* Zr2CGa (P63/mmc), (10-10) surface: ML-r²SCAN work function Φ 3.42 eV
* LaIrGa (P-62m), (11-21) surface: ML-r²SCAN work function Φ 3.26 eV
* (001) monoclinic ZnHf4Nb6Sn4C8 surface (No. 10): ML-r²SCAN work function Φ 4.70 eV
* (10-14) rhombohedral PdIn2Ga4 surface (No. 166): ML-r²SCAN+rVV10 work function Φ 4.21 eV